In place of calculations or measurements, all entries below give a machine-learned model's estimate of what the named method would yield. Some random noise has been added.

At the ML-HSE06 hybrid DFT level, the binding energy (positive if they attract) (between neutral defects) for the Ba_Ge–Pd_Ge complex in diamond-cubic Ge is 2.3 eV.
Based on ML-HSE06 hybrid DFT, the total binding energy (energy released on assembling the neutral cluster from isolated neutral defects) for the vacancy-centred SiBi3V cluster in diamond-cubic Ge (Fd-3m) is estimated at about 4.6 eV.
Method: ML-r2SCAN meta-GGA; property: bulk-to-interface transfer energy (dopant energy at the best interface site minus that in the semiconductor); structure: substitutional In at the interface that SiGe(001) forms with Ti3Sb (relaxed from COD 1531827) (remark: an idealized interface); value: -0.8 eV.
For a single Pt interstitial at an interface site in the Nb/Si(110) stack (remark: an idealized interface), ML-r2SCAN meta-GGA gives the dopant segregation energy (best interface site relative to the semiconductor interior, negative if the interface is preferred) as -2.7 eV.
For Se on C's site next to interstitial Na in C (Fd-3m), the ML-HSE06 hybrid DFT E_b (positive = bound) for neutral pair from neutral constituents is about 0.9 eV.
At the ML-r2SCAN meta-GGA level, the segregation energy for a single Mo interstitial in the interfacial region of Sr5Ge3/Si(110) (remark: an idealized interface) is -1.80 eV.
The value we adopt for the ML-HSE06 hybrid DFT binding energy (energy cost of separating the pair) for neutral pair from neutral constituents of S_F-Mo_Ca in cubic calcium difluoride is 6.37 eV.
We report the ML-HSE06 hybrid DFT association energy (energy cost of separating the pair) for neutral defects for arsenic replacing hafnium complexed with hydrogen replacing oxygen in monoclinic hafnium oxide as 3.4 eV.
In this work, the pair dissociation energy (energy needed to split the neutral pair into isolated neutral defects) for one Pt atom adsorbed on the sheet paired with an adsorbed Ti atom at nearest-neighbour distance in 1L MoTe2 at the ML-HSE06 hybrid DFT level is 2.8 eV.
